Ba₂CaSn₂N₂ (barium calcium tin nitride) [P2₁/m] by ML-r²SCAN → vm 2.3 km s⁻¹
Ag2SnS2Se [Amm2] by ML-r2SCAN+rVV10 → vm 1.6 km s⁻¹
Zr₆AlSb₂ (zirconium aluminum antimonide) [P6̄2m] by ML-r²SCAN → vm 3.3 km s⁻¹
SrAu3Sc4O12 [Im-3] by ML-r²SCAN → vm 3.7 km s⁻¹
Ta6In2Te3Ir4 [I4/mmm] by ML-r²SCAN → vm 1.8 km s⁻¹
Cs2Ag2AsAuF7 [Pmmm] by ML-r²SCAN → vm 1.5 km s⁻¹
Ag₃Zr₃TiS₈ (silver zirconium titanium sulfide) [P4mm] by ML-r²SCAN → vm 2.6 km s⁻¹
Mg-Zr-In-Ni compound Mg₉Zr₅In₉Ni₇ [P6̄2m] by ML-r²SCAN → vm 3.0 km s⁻¹
CaHfF6 [Fm-3m] by ML-r2SCAN+U → vm 3.0 km s⁻¹
LaCoPtAs₂ (lanthanum cobalt platinum arsenide) [P4/nmm] by ML-r²SCAN → vm 2.7 km s⁻¹
Ag₆Ho₄RbCsTe₁₀ [P1̄] by ML-r2SCAN+rVV10 → vm 1.8 km s⁻¹
YHf₃Co₂Si₆ (yttrium hafnium cobalt silicide) [P4/nmm] by ML-r²SCAN → vm 3.9 km s⁻¹
Ti5TaIn2 [I4/mmm] by ML-r²SCAN → vm 3.1 km s⁻¹
Ru-In compound RuIn₂ [I4/mmm] by ML-r²SCAN → vm 3.0 km s⁻¹
Bi₄CdO₉ (bismuth cadmium oxide) [P2/c] by ML-r²SCAN → vm 2.3 km s⁻¹
SrSnS₂ (strontium tin sulfide) [Pnna] by ML-r2SCAN+rVV10 → vm 2.4 km s⁻¹